Q: What does ML-GGA-PBEsol give for Bi$_{4}$Ta$_{5}$ (I4/m, #87)?
A: The elastic shear modulus is 34.4 GPa.

Task: estimate the ML-r²SCAN result for InZn$_{6}$Y$_{2}$ (P$\bar{3}$m1, #164).
Answer: elastic shear modulus 27.0 GPa

Q: What does ML-r²SCAN give for MnSrSi (P-62m)?
A: The elastic shear modulus is 36.4 GPa.

Q: What does ML-r2SCAN+rVV10 give for SnLa$_{3}$S$_{6}$ (Cmmm, #65)?
A: The elastic shear modulus is 23.9 GPa.

Task: estimate the ML-r²SCAN result for SnAl$_{2}$Cr (P6$_{3}$/mmc, #194).
Answer: elastic shear modulus 36.1 GPa

Q: What does ML-r²SCAN give for K2MgH4 (Pnma)?
A: The elastic shear modulus is 10.5 GPa.

Task: estimate the ML-r²SCAN result for NbTiMnSe$_{4}$ (P1, #1).
Answer: elastic shear modulus 39.4 GPa

Q: What does ML-r²SCAN give for Al$_{3}$PtMg (Pnma, #62)?
A: The elastic shear modulus is 42.7 GPa.